GeS2 [P-4m2]; ML-HSE06 with spin-orbit coupling where it matters, averaged at 300 K, over all directions; mean hole mass in HSE06 1.1 mₑ